Pd3SnMg2 in #5 / ML-DFT (r2SCAN) / wavelength of the dip in R(λ) 454 nm
ordered NiTe0.5S1.5 in #131 / ML-r2SCAN+rVV10 / wavelength of the dip in R(λ) 491 nm
PtRhO2 in P63/mmc / ML-DFT (r2SCAN) / wavelength of the dip in R(λ) 571 nm
Ga3NiIn in #65 / ML-DFT (r2SCAN) / wavelength of the dip in R(λ) 505 nm
Y2Ru2Si2Ga in #12 / ML-DFT (r2SCAN) / wavelength of the dip in R(λ) 550 nm
Ga3CuTi3 in #12 / ML-DFT (r2SCAN) / wavelength of the dip in R(λ) 464 nm
BiTiS in #12 / ML-DFT (r2SCAN) / wavelength of the dip in R(λ) 485 nm
Pd7Ag5 in R-3 / ML-DFT (r2SCAN) / wavelength of the dip in R(λ) 454 nm
NiCa2Ge in #160 / ML-r2SCAN+rVV10 / wavelength of the dip in R(λ) 504 nm
Zn6Ti5Sc in #71 / ML-DFT (r2SCAN) / wavelength of the dip in R(λ) 463 nm
ZrIn2YN4 in #160 / ML-DFT (r2SCAN) / wavelength of the dip in R(λ) 616 nm
Al3Cu9Sn4Pd16 in Cmmm / ML-DFT (r2SCAN) / wavelength of the dip in R(λ) 493 nm
Ni4Sr2Sb3As in #115 / ML-DFT (r2SCAN) / wavelength of the dip in R(λ) 468 nm
AgPt4Er in #216 / ML-DFT (r2SCAN) / wavelength of the dip in R(λ) 633 nm
ZrCuKTeS2 in #63 / ML-r2SCAN+rVV10 / wavelength of the dip in R(λ) 453 nm
Sc2Hf5N3 in R-3m / ML-DFT (r2SCAN) / wavelength of the dip in R(λ) 525 nm